Sr2Ti6NiTeO15 (P21/m, monoclinic) by ML-r²SCAN+U, with HSE06's ε∞ -> low-frequency dielectric constant 25.7
Ti8NbZn3Fe2Ru4 (Cmmm) by ML-r2SCAN -> compression modulus 171 GPa